{"compound": "Ba2 Cu1 F6", "space_group": "Cmce, #64", "method": "ML-r2SCAN and HSE06", "high-frequency dielectric constant": 2.41}
{"compound": "Cd1 Cu1 Ga5 S10 Zn1", "space_group": "P-3, #147", "method": "ML-HSE06", "high-frequency dielectric constant": 5.53}
{"compound": "As2 Cd1 Na3 P1", "space_group": "R3m, #160", "method": "ML-r2SCAN and r2SCAN+rVV10", "high-frequency dielectric constant": 8.8}
{"compound": "F14 Ge9 Mn1 O14", "space_group": "Imma, #74", "method": "ML-HSE06", "high-frequency dielectric constant": 3.00}
{"compound": "HgCrO4 (mercury(II) chromate)", "space_group": "C2221, #20", "method": "ML-r2SCAN", "clamped-ion permittivity ε_∞ computed with the r2SCAN functional": 4.44}
{"compound": "B1 Ba1 Bi1 Se4", "space_group": "C2/m, #12", "method": "ML-r2SCAN", "high-frequency dielectric constant": 7.02}
{"compound": "Cs6Te2Se", "space_group": "Immm", "method": "ML-HSE06", "high-frequency dielectric constant": 3.49}
{"compound": "K2 Te3 Ti1", "space_group": "C2/m, #12", "method": "ML-r2SCAN and r2SCAN+rVV10", "high-frequency dielectric constant": 8.6}
{"compound": "Ba1 P2 S8 Sr2", "space_group": "P-1, #2", "method": "ML-HSE06", "high-frequency dielectric constant": 4.28}
{"compound": "NiCN2 (nickel cyanamide)", "space_group": "P63/mmc, #194", "method": "ML-HSE06", "high-frequency dielectric constant": 5.27}
{"compound": "Al1 La3 Mg1 O8 Ra1", "space_group": "Amm2, #38", "method": "ML-HSE06", "high-frequency dielectric constant": 4.09}
{"compound": "Ca2 S4 Se1 Y2", "space_group": "P-4m2, #115", "method": "ML-r2SCAN", "high-frequency dielectric constant": 5.49}